compound, symmetry, system, theory, remark, result
MnKAs, "P4/nmm, no. 129", at a temperature of 300 K, ML-r2SCAN+rVV10, -, isotopically pure lattice thermal conductivity 6 W/(m K)
In3Sr5S8, "R-3m, no. 166", -, ML-DFT (r2SCAN), -, shear modulus 29 GPa
W3Al2Zr3Ca4O22, "P-1, no. 2", -, ML-hybrid DFT (HSE06), -, electronic permittivity 3.9
BiSb3Te6, "R-3m, no. 166", H at an interstitial site, "an ML model of the study of a defect (r2SCAN+rVV10, against HSE06's band edges)", further charges may be stable, "defect's formation energy in mid-gap, under the growth that favours it 1.7 eV"
C2/c SrSiO3(11-1)/Fddd TiGe2(001) stack, -, -, ML-r2SCAN+rVV10, this method failed a lab check, work of separation 0.9 J/m²
Al(001) on YF3(001) (β-YF3 structure), -, -, ML-r2SCAN+rVV10, this method failed a lab check, work of separation 0.5 J/m²
Al0.6Si0.4O1.457N0.162 glass, -, -, ML-r2SCAN+rVV10, a learned potential made the glass, density 2.8 g/cm³
Pt(111) bonded to WSi-ended W5Si3(110), -, -, ML-r2SCAN+rVV10, this method failed a lab check, work of separation 5.3 J/m²
CaSiN2, "P21/c, no. 14", "Si antisite on the N site, at the defect's most favorable μ limit", ML-r2SCAN with HSE06 band edges, further charges may be stable, formation energy with Fermi level in mid gap 4.0 eV
"crystalline MoWC2 deposited on amorphous ZrO2, interfacial oxygen 4.5 nm⁻²", -, -, ML-DFT (r2SCAN), a learned potential made the glass, unrelaxed work of separation 3.1 J/m²
Fe58Si42 glass (ρ = 2.008 g/cm³), -, -, ML-r2SCAN+rVV10, a learned potential made the glass, Young's modulus 168 GPa
"R-3m Y2C(0001) on Fm-3m CdF2(111), fit 3", -, -, ML-r2SCAN+rVV10, this method failed a lab check, work of separation 3.5 J/m²